Formula & Space group & System & Functional & Electron work function [eV] \\
\hline
Hf8O2N3 & C2/m & (131) surface & ML-r2SCAN & 3.31 \\